Read every value below as a machine-learned estimate of what the stated method would give, not as a calculation or measurement. Some random noise has been added.

Estimated r2SCAN minimum segregation energy (interface minus semiconductor interior, at the most favourable site) for Mg substituting for Si at an interface site in the NbPt2/Si(111) stack (remark: an idealized interface): -2.7 eV.
The estimated r2SCAN data give the best-site segregation energy for N substituting for Si where NiSi2 (fluorite type) meets Si(110) (remark: an idealized interface) as -1.40 eV.
With the estimated r2SCAN functional, the segregation energy (dopant energy at the best interface site minus that inside the semiconductor) for a single Sb atom replacing Si at the interface of Si(110) with an overlayer of V (remark: an idealized interface) works out to -0.73 eV.
The estimated r2SCAN result for the bulk-to-interface segregation energy of the PdGe (MnP type)/Si(001) heterointerface hosting N occupying one Si site (remark: an idealized interface) is -1.81 eV.
